# Estimates from a network trained on simulations for materials that may not exist (not first-principles results)

formula; symmetry; system; theory; remark; result
junction between In0.6875Ga0.3125As0.75P0.25 and Mg0.9375Hg0.0625S, pseudomorphic on InP(001); -; -; ML-HSE06 + SOC; this method failed a lab check; electron barrier from the first layer into the second 0.85 eV
junction between CdSe and Ga0.0625Al0.9375As, pseudomorphic on InP(001); -; -; ML-HSE06 + SOC; this method failed a lab check; electron barrier from the first layer into the second 0.84 eV
a-Si0.6Ti0.4O2–Si interface; -; -; ML-r2SCAN with hybrid band edges; "a learned potential made the glass; this method failed a lab check"; electron barrier 1.09 eV
InAs/In0.625Al0.375Sb on InP(110); -; -; ML-HSE06 + SOC; this method failed a lab check; hole barrier from the first layer into the second -0.77 eV
O6Pb2SbSc; R-3c, No. 167; -; ML-vdW-DF3-opt2; -; formation energy -2.00 eV/atom
CMoRe2; P-3m1, No. 164; (01-13)-oriented surface; ML-RPBE; -; adsorption energy of N by RPBE -1.37 eV
TiSi2/SiGe(110) Schottky junction; -; -; ML-r2SCAN meta-GGA; -; interface energy 1.45 J/m²
Al6B22Co3Nb2Ru3; Pmn21, No. 31; -; ML-r2SCAN, quasi-harmonic to first order; -; mean linear thermal expansion at 300 K by r2SCAN 6.3 10⁻⁶/K
Ra2HfO4; Pnma; -; ML-HSE06 hybrid DFT; -; predicted band gap 4.95 eV
Ag3Sn(100) (Pmmn)/Ni3Se2(10-11) (R32) interface; -; -; ML-r2SCAN+rVV10; this method failed a lab check; work of separation 1.14 J/m²
Fe3NbNi2O24P6; R3, No. 146; -; ML-r2SCAN+U and HSE06; -; static dielectric constant 10.2
HfTaB2; Amm2; (100) surface; ML-r2SCAN meta-GGA; -; work function 3.67 eV
FePt(001) (P4/mmm)/Ge(100) (Fd-3m) interface; -; -; ML-r2SCAN+rVV10; this method failed a lab check; work of separation 3.13 J/m²
Cu2F6HfMg3; P6/mmm, No. 191; neutral Cu vacancy (V_Cu), Cu-rich; ML-r2SCAN meta-GGA; -; formation energy 0.16 eV
ordered Sn0.25Ge0.5Si0.25; I-42d, No. 122; temperature: 300; ML-r2SCAN meta-GGA; -; mean lattice thermal conductivity with one isotope of each element at 300 K by the Boltzmann equation in r2SCAN 35 W/(m K)
BaH6O6Sn; P21/c, No. 14; neutral O vacancy (V_O), O-rich; ML-r2SCAN meta-GGA; -; formation energy 3.37 eV
Cu2MnO6Sn2; C2/m, No. 12; at 300 K; ML-r2SCAN+U+rVV10; -; isotopically pure lattice thermal conductivity 9.4 W/(m K)
Cu5Ta; P4/mmm, No. 123; -; ML-r2SCAN meta-GGA; -; bulk modulus 171 GPa
monolayer PdS2 on Sb(01-12); -; -; ML-r2SCAN+rVV10 with HSE06 band edges; this method failed a lab check; electron barrier 0.48 eV
O9PtSb2Si2; C2/m, No. 12; Rh-for-Sb substitution (Rh_Sb); ML-r2SCAN with HSE06 band edges; further charges may be stable; transition level above valence band (+1/0) 0.53 eV
a-(Al2O3)0.312(SiO2)0.4(La2O3)0.176(Ta2O5)0.112; -; -; ML-r2SCAN+rVV10; a learned potential made the glass; formation energy -3.27 eV/atom
RbCu11Al20; P4/mmm; (001) surface; ML-r2SCAN+rVV10; -; work function 1.82 eV
W4Rh5Co; Pmmm; -; ML-r2SCAN meta-GGA; -; plasma frequency 4.80 eV
CuF6Nb; P212121, No. 19; -; ML-r2SCAN meta-GGA; -; electron effective mass 12.4 m_e
Cs4Ge8Sn; Cm, No. 8; -; ML-r2SCAN meta-GGA; -; predicted band gap 1.79 eV
Ru(0001) (P63/mmc)/YSe(100) (Fm-3m) interface; -; -; ML-r2SCAN+rVV10; this method failed a lab check; work of separation 2.43 J/m²
amorphous B44Al30Nb26 oxide; -; -; ML-r2SCAN+rVV10; a learned potential made the glass; density 3.09 g/cm³
Ni(111) on Nb2O5(100) (B-type pentoxide structure); -; -; ML-r2SCAN+rVV10; this method failed a lab check; work of separation 1.28 J/m²
Be2AlNbN4; I-42m; temperature: 300; ML-r2SCAN+rVV10; -; mean lattice thermal conductivity with one isotope of each element at 300 K by the Boltzmann equation in r2SCAN 50 W/(m K)
C5H9N2O4P; P21; (100) surface; ML-r2SCAN+rVV10; -; ionization potential 5.86 eV
BrF3HSnY; P2/m, No. 10; -; ML-HSE06 hybrid DFT; -; predicted band gap 3.88 eV
junction between GaP0.125As0.875 and Al0.8125In0.1875P, pseudomorphic on Ge(110); -; -; ML-HSE06 + SOC; this method failed a lab check; electron barrier from the first layer into the second -0.07 eV